These calculated values have been blurred a little, so none is exact.

Within approximate PBE0, the E(-/+) - E_VBM for a Si(Al) center in theta-Al2O3 comes to about 6.53 eV.
The metastable E_CBM - E(3-/2-) obtained with approximate HSE for S on O's site next to a vacancy of Si in alpha-quartz SiO2 (P3221) is about 0.22 eV.
At the approximate r²SCAN level, the energy of segregation to the interface from within Si0.5Ge0.5 for Cl_i at the Si0.5Ge0.5/Si(001) heterointerface (impurity sheet density 0.84×10¹⁴ cm⁻²) (remark: the alloy is an ordered stand-in) is 0.0 eV.
Applied to diffusion of tungsten-site vanadium via tungsten vacancies in W, approximate r²SCAN gives the vacancy formation energy E_f as 3.6 eV.
In the case of S on N's site in BN (F-43m) (remark: at or just beyond a band edge in HSE06), the E(-/+) - E_VBM from approximate r²SCAN is 5.4 eV.
Q: What is the approximate HSE binding energy of the complex for E_F at midgap (positive = bound) for N(O)-W(In) in bixbyite In2O3? A: about 1.23 eV.
